Estimates, from a fitted model

# ML-estimated energy gap [eV]; ML-estimated volume per atom [Å³/atom]; ML-estimated thermal conductivity λ [W/(cm K)]
Ba1.98Sr0.02InSbSe5: 1.93 29.8 0.0057
Sr3ZnPtS6: 2.01 22.8 0.010
La3SbO6: 3.37 17.02 0.017
Ba2As1.6Bi0.4Se5: 1.28 29.7 0.0048
KAs3Si2: 1.34 25.6 0.047
KTb0.8Bi0.2Se4: 1.52 28.0 0.009
Ca3Al2H12S12: 3.97 16.77 0.013
CF2 (Pbca): 8.60 13.91 0.038
NaIn3Te5: 1.39 34.6 0.008
LaMoN3: 1.08 12.87 0.076
ErYO3: 5.80 14.28 0.042
CsGaI4O12: 4.10 16.60 0.009
Mg0.215Fe0.7468Pt0.0152O: 1.51 10.08 0.059
Cd2YVO6: 3.09 13.43 0.025
CdAg2SnSe4: 1.05 27.4 0.008
Ca2Fe2ReAgO9: 1.66 12.20 0.018
K3Pb2AsS11: 2.06 26.3 0.0074
Na2PS2.4Se0.6: 3.17 23.0 0.010
K2In3CuS6: 2.05 25.6 0.012
TbV2BO8: 3.24 12.33 0.053
Nb1.77Sb0.23TmO4Cl: 1.25 15.00 0.024
HgSb2H2F14: 4.99 13.93 0.010
Na3Sb0.19Bi1.81Cl9: 3.16 27.8 0.0047
CuFTe0.02Se1.98: 1.44 19.56 0.014